{"formula": "Sn2Au2ScSb2", "sg": "P4/mmm, no. 123", "xc": "ML-DFT-r2SCAN", "mean imaginary part of the interband dielectric function from 800 to 2500 nm": 56.0}
{"formula": "HoZn2Cu9", "sg": "Fmm2", "xc": "ML-DFT-r2SCAN", "mean imaginary part of the interband dielectric function from 800 to 2500 nm": 58.8}
{"formula": "Rh2HfGa3", "sg": "P4/mmm", "xc": "ML-DFT-r2SCAN", "mean imaginary part of the interband dielectric function from 800 to 2500 nm": 35.6}
{"formula": "Ga3TiBa", "sg": "Pm-3m, no. 221", "xc": "ML-DFT-r2SCAN", "mean imaginary part of the interband dielectric function from 800 to 2500 nm": 24.5}
{"formula": "Co2WAl", "sg": "P4/mmm", "xc": "ML-DFT-r2SCAN", "mean imaginary part of the interband dielectric function from 800 to 2500 nm": 30.5}
{"formula": "Al7In6", "sg": "R-3m, no. 166", "xc": "ML-DFT-r2SCAN", "mean imaginary part of the interband dielectric function from 800 to 2500 nm": 97.0}
{"formula": "La5Sc3Rh10", "sg": "P-4m2", "xc": "ML-DFT-r2SCAN", "mean imaginary part of the interband dielectric function from 800 to 2500 nm": 40.9}
{"formula": "Ca3InAg2", "sg": "P4/mmm", "xc": "ML-DFT-r2SCAN", "mean imaginary part of the interband dielectric function from 800 to 2500 nm": 18.7}
{"formula": "Sc3B4Sb", "sg": "P-6m2", "xc": "ML-r²SCAN+rVV10", "mean imaginary part of the interband dielectric function from 800 to 2500 nm": 22.7}
{"formula": "GdMg3SiAg9Ru", "sg": "P6_3/mmc, no. 194", "xc": "ML-DFT-r2SCAN", "mean imaginary part of the interband dielectric function from 800 to 2500 nm": 47.3}
{"formula": "Mn6TbGe6", "sg": "P6/mmm, no. 191", "xc": "ML-DFT-r2SCAN", "mean imaginary part of the interband dielectric function from 800 to 2500 nm": 35.4}
{"formula": "Pb2Sb", "sg": "P6_222, no. 180", "xc": "ML-DFT-r2SCAN", "mean imaginary part of the interband dielectric function from 800 to 2500 nm": 49.6}
{"formula": "Pt10ZnY7Ca2", "sg": "P4/mmm, no. 123", "xc": "ML-DFT-r2SCAN", "mean imaginary part of the interband dielectric function from 800 to 2500 nm": 19.6}
{"formula": "PtIr9W2", "sg": "P4/mmm, no. 123", "xc": "ML-DFT-r2SCAN", "mean imaginary part of the interband dielectric function from 800 to 2500 nm": 71.7}
{"formula": "Ca2PtY", "sg": "Amm2", "xc": "ML-DFT-r2SCAN", "mean imaginary part of the interband dielectric function from 800 to 2500 nm": 34.6}
{"formula": "FeSb3Pt4Rh8", "sg": "Pm, no. 6", "xc": "ML-DFT-r2SCAN", "mean imaginary part of the interband dielectric function from 800 to 2500 nm": 49.7}
{"formula": "Ca7Zn3In14Ag9Pd", "sg": "Amm2", "xc": "ML-DFT-r2SCAN", "mean imaginary part of the interband dielectric function from 800 to 2500 nm": 50.8}
{"formula": "La8PtTe4S3", "sg": "R-3m", "xc": "ML-r²SCAN+rVV10", "mean imaginary part of the interband dielectric function from 800 to 2500 nm": 24.3}
{"formula": "Ir6YB5", "sg": "C2/m, no. 12", "xc": "ML-DFT-r2SCAN", "mean imaginary part of the interband dielectric function from 800 to 2500 nm": 23.4}
{"formula": "RbGeTe4", "sg": "C2/m, no. 12", "xc": "ML-r²SCAN+rVV10", "mean imaginary part of the interband dielectric function from 800 to 2500 nm": 13.2}
{"formula": "Bi4AuAsSe2", "sg": "P2/m, no. 10", "xc": "ML-DFT-r2SCAN", "mean imaginary part of the interband dielectric function from 800 to 2500 nm": 56.4}
{"formula": "AuMo4ZrBa4", "sg": "I422, no. 97", "xc": "ML-DFT-r2SCAN", "mean imaginary part of the interband dielectric function from 800 to 2500 nm": 30.0}
{"formula": "Ni4ZrSbAs2", "sg": "P4/mmm, no. 123", "xc": "ML-DFT-r2SCAN", "mean imaginary part of the interband dielectric function from 800 to 2500 nm": 34.4}
{"formula": "Cu2AuSb", "sg": "P4/mmm", "xc": "ML-DFT-r2SCAN", "mean imaginary part of the interband dielectric function from 800 to 2500 nm": 22.2}